Estimates, from a fitted model

Columns: ML-estimated highest Γ-point phonon frequency [wavenumbers]; ML-estimated formation enthalpy [eV/atom]; ML-estimated Debye temperature θ_D [K]; ML-estimated modulus of elasticity [GPa]; ML-estimated bulk modulus [GPa]
LaAl0.26Tl0.74Ge, 270, -0.64, 250, 88, 67
AsF₃ [R-3], 690, -2.18, 180, 15.6, 8
Sr₂CaW₀.₅Mo₀.₅O₆ [P2₁/c], 820, -2.97, 420, 152, 120
FeMgY₄, 220, -0.11, 250, 63, 53
Hf₀.₈₅Tc₀.₁₅O₂, 810, -3.48, 460, 243, 200
K₂NaIn₀.₉₉Ce₀.₀₁F₆, 530, -3.01, 340, 55, 40
MgNi₃O₉Sb₂, 750, -1.74, 550, 220, 180
Zn₀.₄₇Cu₀.₅₃S [P6₃mc], 360, -0.60, 310, 71, 79